tetragonal VMo9As8 (space group P4/m), (100)-oriented surface; ML-r2SCAN+rVV10; vacuum work function 4.72 eV
In(101)/ML ZrSe2 contact; ML-r2SCAN+rVV10; unrelaxed separation energy per unit area 0.55 J m⁻²